Estimated by a model fitted to DFT

Task: estimate the estimated r2SCAN+rVV10 result for the YH2(111)/Sr3GaN3(0001) interface (remark: this method failed a lab check: work of separation).
Answer: work of separation 1.29 J/m²

Task: estimate the estimated r2SCAN+rVV10 result for Imm2 Cu2GeTe3(010) on P63/mmc NiAs(10-10).
Answer: work of separation 0.64 J/m²

Q: What does estimated r2SCAN+rVV10 give for the Sn(110)/ZnGeN2(100) interface (remark: this method failed a lab check: work of separation)?
A: The work of separation is 1.54 J/m².

Q: What does estimated r2SCAN+rVV10 give for the Rh2O3(001)/cubic CdS(110) interface?
A: The work of separation is 1.13 J/m².

Q: What does estimated r2SCAN+rVV10 give for the Cu(100)/CaTiO3(010) interface (remark: this method failed a lab check: work of separation)?
A: The work of separation is 1.19 J/m².

Q: What does estimated r2SCAN+rVV10 give for P63/mmc Ti3AlC2(0001) on P63/mmc V2GaC(0001)?
A: The work of separation is 4.7 J/m².

Task: estimate the estimated r2SCAN+rVV10 result for Pb(001)/ThO2(110) (remark: this method failed a lab check: a work of adhesion's change between two substrates).
Answer: work of separation 0.56 J/m²

Q: What does estimated r2SCAN+rVV10 give for Os(0001)/ZrSi(111) (remark: this method has passed no lab check, and failed one on pairs that react)?
A: The work of separation is 4.18 J/m².

Q: What does estimated r2SCAN+rVV10 give for Pm-3m KHgF3(110) on F-43m Li2AgSb(110)?
A: The work of separation is 2.19 J/m².

Task: estimate the estimated r2SCAN+rVV10 result for the Li(110)/K2SnCl6(110) interface (remark: this method failed a lab check: work of separation).
Answer: work of separation 2.15 J/m²

Task: estimate the estimated r2SCAN+rVV10 result for the SrTiO3(110)/ZrSe3(101) interface.
Answer: work of separation 0.44 J/m²

Task: estimate the estimated r2SCAN+rVV10 result for the Si(111)/Au2O3(100) interface.
Answer: work of separation 4.71 J/m²

Task: estimate the estimated r2SCAN+rVV10 result for the BaB2Se6(001)/Li3Sb(110) interface.
Answer: work of separation 0.52 J/m²

Task: estimate the estimated r2SCAN+rVV10 result for the ThRh3(100)/MgF2(100) interface (remark: this method failed a lab check: work of separation).
Answer: work of separation 0.49 J/m²

Task: estimate the estimated r2SCAN+rVV10 result for Fm-3m Rb2PtCl6(111) on Pnma SrH2(100).
Answer: work of separation 0.42 J/m²

Q: What does estimated r2SCAN+rVV10 give for P63/mmc BN(0001) on Fm-3m Tl2PtCl6(111)?
A: The work of separation is 0.3 J/m².

Q: What does estimated r2SCAN+rVV10 give for C2/m Ta2Te3(20-1) on Fm-3m HfO2(110) (remark: this method failed a lab check: work of separation)?
A: The work of separation is 0.4 J/m².

Q: What does estimated r2SCAN+rVV10 give for the Pt5Se4(001)/Ni(110) interface?
A: The work of separation is 2.31 J/m².

Task: estimate the estimated r2SCAN+rVV10 result for the Ni3Si(110)/NbSi2(10-10) interface.
Answer: work of separation 5.07 J/m²

Task: estimate the estimated r2SCAN+rVV10 result for Cmcm Y3Ge4(001) on P-3m1 CaZn2P2(0001) (remark: this method failed a lab check: work of separation).
Answer: work of separation 1.36 J/m²

Q: What does estimated r2SCAN+rVV10 give for the YCu5(10-10)/NiB(010) interface?
A: The work of separation is 2.92 J/m².

Task: estimate the estimated r2SCAN+rVV10 result for the PtSb(10-10)/Ti2O(01-11) interface.
Answer: work of separation 2.38 J/m²

Q: What does estimated r2SCAN+rVV10 give for Fm-3m Li2Se(111) on R3m InSe(0001)?
A: The work of separation is 0.34 J/m².

Task: estimate the estimated r2SCAN+rVV10 result for Fm-3m LaTe(100) on Pm-3m TiTc(110).
Answer: work of separation 2.18 J/m²

Task: estimate the estimated r2SCAN+rVV10 result for P63/mmc Ho(10-10) on Fd-3m HfW2(111).
Answer: work of separation 3.96 J/m²

Q: What does estimated r2SCAN+rVV10 give for Fm-3m Ir(111) on P63/mmc Cr2AlC(0001)?
A: The work of separation is 6.2 J/m².

Task: estimate the estimated r2SCAN+rVV10 result for the Sr2TiO4(001)/La3TaO7(100) interface.
Answer: work of separation 0.91 J/m²

Task: estimate the estimated r2SCAN+rVV10 result for the WB(001)/CuGaSe2(110) interface (remark: this method failed a lab check: work of separation).
Answer: work of separation 1.36 J/m²

Task: estimate the estimated r2SCAN+rVV10 result for the TiC(100)/VIr3(100) interface.
Answer: work of separation 4.48 J/m²

Q: What does estimated r2SCAN+rVV10 give for Pnma CaTiO3(001) on Fm-3m Mg2Si(110)?
A: The work of separation is 1.27 J/m².

Task: estimate the estimated r2SCAN+rVV10 result for the Yb(111)/CuTe(001) interface.
Answer: work of separation 1.39 J/m²

Task: estimate the estimated r2SCAN+rVV10 result for the BaTe2(112)/Ge(110) interface.
Answer: work of separation 0.98 J/m²